Q: What does ML-r2SCAN+rVV10 give for double-layer CrI3 (remark: this method failed a lab check)?
A: The work of separation is 0.21 J/m².

Q: What does ML-r²SCAN give for aluminum vanadate (AlVO4) (space group R3c, rhombohedral) (remark: without LO-TO splitting)?
A: The highest zone-center phonon frequency is 1060 cm-1.

Q: What does ML-r2SCAN and r2SCAN+rVV10 give for Ag2In2Se3S (space group C2, monoclinic)?
A: The electronic permittivity is 7.8.

Q: What does ML-r²SCAN give for Ca3Sn2S7 (space group P63, hexagonal)?
A: The electronic permittivity by r2SCAN is 5.3.

Task: estimate the ML-r2SCAN+rVV10 with HSE06 band edges result for Mn5Si3-type Y5Si3(0001) on a tetragonal CsN3(100) substrate (remark: this method failed a lab check).
Answer: electron barrier 1.2 eV

Q: What does ML-r²SCAN give for the (0 1 0) face of TbInSiO5 (space group P212121, orthorhombic) (remark: 4f levels left out)?
A: The ionization energy is 7.0 eV.

Q: What does ML-HSE give for Rb3AsSe4 (space group Pnma, orthorhombic)?
A: The electronic permittivity is 3.9.

Task: estimate the ML-r2SCAN+rVV10 result for amorphous Ca/B-doped SiO2 (5 cation % Ca and 4 cation % B) (remark: a learned potential made the glass).
Answer: density 2.2 g/cm³

Task: estimate the ML-HSE06 with spin–orbit coupling result for the InxGa1−xAs (x = 0.4375)–In0.1875Ga0.8125As0.625P0.375 heterointerface on GaSb(001) (remark: this method failed a lab check).
Answer: hole barrier from the first layer into the second 0.0 eV

Q: What does ML-r2SCAN+rVV10 with HSE06 band edges give for bcc Mo(110) on a tetragonal BaTiO3(110) substrate (remark: this method failed a lab check)?
A: The electron barrier is 0.0 eV.

Q: What does ML-HSE give for the (1 1 1) face of Pb2HoAl3O8 (space group Pn-3m, cubic) (from the bulk band edges) (remark: 4f levels left out)?
A: The ionization energy is 6.5 eV.

Task: estimate the ML-r²SCAN result for ZnGa2SiP4 (space group I-42m) (temperature: 300).
Answer: mean lattice thermal conductivity with one isotope of each element at 300 K by the Boltzmann equation in r2SCAN 44 W/(m K)